Rough figures, taken from calculations and perturbed at random

Task: estimate the approximate HSE06 hybrid DFT result for carbon on the oxygen site adjacent to hafnium on the silicon site in quartz (silicon(IV) oxide) (space group P3₂21) (remark: C_O–Hf_Si(+1) may not be converged; the host may rearrange around C_O–Hf_Si(+1)).
Answer: binding energy Eb for (C_O-Hf_Si)⁺ from C_O⁺ + Hf_Si⁰ (positive if bound) 1.19 eV

Q: What does approximate HSE06 hybrid DFT give for fluorine on the oxygen site adjacent to nitrogen on the oxygen site in theta-aluminum(III) oxide?
A: The binding energy Eb for (F_O-N_O)²⁺ from F_O⁺ + N_O⁺ (positive if bound) is -0.68 eV.

Task: estimate the approximate HSE06 hybrid DFT result for a platinum substitutional adjacent to a selenium substitutional in diamond cubic elemental silicon.
Answer: binding energy Eb for (Pt_Si-Se_Si)⁰ from Pt_Si⁻ + Se_Si⁺ (positive if bound) 1.17 eV

Q: What does approximate HSE06 hybrid DFT give for C on O's site next to N on O's site in HfZrO4 (space group Pc) (an ordered alloy) (remark: a level of C_O–N_O may be missing)?
A: The binding energy Eb for (C_O-N_O)⁰ from C_O⁺ + N_O⁻ (positive if bound) is 2.03 eV.

Task: estimate the approximate HSE06 hybrid DFT result for tellurium on the arsenic site adjacent to the arsenic vacancy in cubic gallium monoarsenide (remark: the host may rearrange around Te_As–v_As(0); Te_As–v_As can rearrange into a lower defect; v_As can rearrange into a lower defect).
Answer: binding energy Eb for (Te_As-V_As)⁰ from Te_As⁺ + V_As⁻ (positive if bound) 0.45 eV

Task: estimate the approximate HSE06 hybrid DFT result for Li on Ga's site next to interstitial F in wurtzite GaN (space group P63mc) (remark: Li_Ga–F_i can rearrange into a lower defect; F_i can rearrange into a lower defect).
Answer: binding energy Eb for EF at the CBM (positive if bound) -0.76 eV

Task: estimate the approximate HSE06 hybrid DFT result for lutetium on the hafnium site adjacent to lutetium on the hafnium site in monoclinic hafnium(IV) oxide (remark: the host may rearrange around Lu_Hf–Lu_Hf(0)).
Answer: binding energy Eb for (Lu_Hf-Lu_Hf)⁰ from Lu_Hf⁰ + Lu_Hf⁰ (positive if bound) 1.01 eV

Q: What does approximate HSE06 hybrid DFT give for P on Si's site next to P on Si's site in zinc-blende SiGe (space group F-43m) (an ordered alloy) (remark: P_Si–P_Si(+2) can rearrange into a lower defect; P_Si–P_Si can rearrange into a lower defect; P_Si(+1) can rearrange into a lower defect)?
A: The binding energy Eb for (P_Si-P_Si)²⁺ from P_Si⁺ + P_Si⁺ (positive if bound) is -0.34 eV.

Task: estimate the approximate HSE06 hybrid DFT result for F on O's site next to Hf on In's site in bixbyite In2O3 (space group Ia-3).
Answer: binding energy Eb for neutral defects (positive if bound) -0.37 eV

Q: What does approximate HSE06 hybrid DFT give for Ca on Ga's site next to Mg on Ga's site in beta-Ga2O3 (space group C2/m)?
A: The binding energy Eb for (Ca_Ga-Mg_Ga)⁰ from Ca_Ga⁰ + Mg_Ga⁰ (positive if bound) is 0.44 eV.

Q: What does approximate HSE06 hybrid DFT give for carbon on the boron site adjacent to oxygen on the nitrogen site in cubic boron nitride?
A: The binding energy Eb for (C_B-O_N)⁻ from C_B⁻ + O_N⁰ (positive if bound) is 2.3 eV.

Q: What does approximate HSE06 hybrid DFT give for boron on the silicon site adjacent to vanadium on the silicon site in 4H-carborundum?
A: The binding energy Eb for EF at midgap (positive if bound) is 0.15 eV.